Within ML-r²SCAN+rVV10 with HSE06 band edges, ScTaO4 (110) [P2/c]/CuGaSe2 (101) [I-42d] is found to have a valence offset (film less substrate) of -3.36 eV. Within ML-r²SCAN, Sm3Ge6N11 (P4bm) (remark: without LO-TO splitting) is found to have a highest zone-center phonon frequency of 970 cm-1. the As (01-12)–1L-ZrSe3 interface was studied in ML-r²SCAN+rVV10, where its unrelaxed work of separation equals 0.42 J/m². NbPd/ZrO2 was studied in ML-r²SCAN (remark: a learned potential made the glass; this method failed a lab check), where its effective work function equals 4.13 eV. Within ML-r²SCAN, Ba3Al10SiO20 (C2/m) is found to have a mean electron effective mass of 0.45 m_e. C14H26N4O10 (P-1, no. 2) was studied in ML-r²SCAN+rVV10, where its predicted band gap equals 3.67 eV. AlVCo (Imma, no. 74) was studied in ML-r²SCAN, where its shear modulus equals 110 GPa. Ba3Li4Ge2N6 (C2/m, no. 12) was studied in ML-r²SCAN, where its electronic permittivity by r2SCAN equals 5.53. amorphous Ge31Ga10Te59 was studied in an ML model of a learned potential, where its density equals 5.32 g/cm³. The (023) surface of V4SiC2 (Cmcm, no. 63) was studied in ML-r²SCAN+rVV10, where its work function equals 4.13 eV. Within ML-r²SCAN with HSE06 band edges, a missing Ga atom (VGa) in ordered Sc0.4Ga0.6N (Pmn21, no. 31) (remark: further charges may be stable) is found to have a transition level above valence band (0/-1) of 1.22 eV. Within ML-r²SCAN+U, MnIn3Y6 (Cccm) is found to have a shear modulus of 32.1 GPa. Within ML-r²SCAN+rVV10, C12H11BrN2O2S (P-1) is found to have a formation energy of -0.11 eV/atom. amorphous B-Ca-Y-O-N (cation ratio B:Ca:Y = 70:20:10, N/(N+O) = 0.2) was studied in ML-r²SCAN (remark: a learned potential made the glass), where its static dielectric constant equals 8.1. Pm-3m Rb3AuO(110) on P213 RuSi(110) was studied in ML-r²SCAN+rVV10 (remark: this method failed a lab check), where its work of separation equals 0.91 J/m². Within ML-r²SCAN with HSE06 band edges, Cr on Ti's site in La2ZnTiO6 (P21/c) (in the growth that favours it most) (remark: further charges may be stable) is found to have a formation energy with Fermi level in mid gap of -0.17 eV. The (310) surface of Zr4ScN5 (I4/m) was studied in ML-r²SCAN, where its work function equals 2.04 eV. The (11-1) surface of MgTe5 (P2/m, no. 10) was studied in ML-r²SCAN, where its work function equals 4.97 eV. The (130) surface of LuGdS3 (Cmcm, no. 63) was studied in ML-r²SCAN, where its ionization energy equals 5.29 eV. Within ML-r²SCAN+U, NiMgF4 (Cmmm, no. 65) is found to have a formation energy of -3.07 eV/atom. The (001) surface of ordered TbSe0.5Te0.5 (I41/amd, no. 141) was studied in ML-r²SCAN, where its surface energy equals 0.43 J/m2. Within ML-r²SCAN+rVV10, the ZrSiS–1L-MoSSe (Se side down) interface is found to have a unrelaxed work of separation of 0.30 J/m². Within ML-r²SCAN+U, FeKBO3 (P-6, no. 174) (T/K = 300) is found to have an isotopically pure lattice thermal conductivity of 3.3 W/(m K). Cd3LiRbS4 (Cm, no. 8) was studied in ML-r²SCAN+rVV10, where its mean lattice thermal conductivity with one isotope of each element at 300 K by the Boltzmann equation in r2SCAN equals 0.99 W/(m K). Ge2VI6 (C2/m, no. 12) was studied in ML-r²SCAN+U+rVV10, where its formation energy equals -0.47 eV/atom. Within ML-r²SCAN+rVV10, Fm-3m BaF2(111) on C2/c Bi2Se3O10(100), fit 3 (remark: this method failed a lab check) is found to have a work of separation of 0.42 J/m². the CuPd (110)–rhombohedral trifluoride-type AlF3 (11−20) interface was studied in ML-r²SCAN+rVV10 with HSE06 band edges, where its electron barrier equals 1.88 eV. A neutral missing O atom (VO) in WBaO4 (I41/a, no. 88) (O-rich conditions) was studied in ML-HSE, where its formation energy equals 5.36 eV. the CoAl (110)–rock salt-type CaO (001) interface was studied in ML-r²SCAN+rVV10 (remark: this method failed a lab check), where its work of separation equals 0.88 J/m². amorphous Ge59Nb27La14 oxide was studied in ML-r²SCAN+rVV10 (remark: a learned potential made the glass), where its density equals 4.46 g/cm³. the junction between InxGa1−xAs (x = 0.3125) and InxAl1−xAs (x = 0.0625) grown on GaAs(110) was studied in ML-HSE06+SOC (remark: this method failed a lab check), where its hole barrier from the first layer into the second equals 0.64 eV. Within ML-r²SCAN, GdBiV5O18Nb (Pm, no. 6) is found to have a bulk modulus of 51.3 GPa.